glassy aluminum zinc hafnium germanium oxynitride (Zn/(Al+Zn+Hf+Ge) = 0.18, Hf/(Al+Zn+Hf+Ge) = 0.18, Ge/(Al+Zn+Hf+Ge) = 0.02, N/(N+O) = 0.15) was studied in ML-r2SCAN with HSE06's shift (remark: a learned potential made the glass; this method failed a lab check), where its estimated optical band gap Eg from the Tauc plot equals 4.4 eV.

the cubic GaAs(110)/hexagonal Li₃As(101̄0) heterojunction was studied in ML-r2SCAN+rVV10 with HSE06 band edges, where its barrier height for holes going from the film to the substrate equals -0.3 eV.